Machine-learning estimates for materials that may not exist

crystal, symmetry, theory, reflectivity at 650 nm [%]
SrEuAuSe3, Pmm2, ML-r²SCAN+rVV10, 15.6
NbCu3Sn2Ir4Pd4, C2, ML-r2SCAN meta-GGA, 60.4
SrY2Si6, P6/mmm, ML-r2SCAN meta-GGA, 72.7
FrKH, R-3m, ML-r²SCAN+rVV10, 24.6
CaIn3Al, I4mm, ML-r2SCAN meta-GGA, 61.5
BaRu2GaB, Cmcm, ML-r2SCAN meta-GGA, 46.7
Rh6ZnIn5, Cmmm, ML-r2SCAN meta-GGA, 51.6
MnFe5B3, P-1, ML-r2SCAN meta-GGA, 56.0
Hf6TiMn, P4/mmm, ML-r2SCAN meta-GGA, 58.0
Zr3AlC2, P63/mmc, ML-r2SCAN meta-GGA, 47.7
Pt2Pd5Al, I4/mmm, ML-r2SCAN meta-GGA, 71.6
NiAuIn4, P21/c, ML-r²SCAN+rVV10, 68.7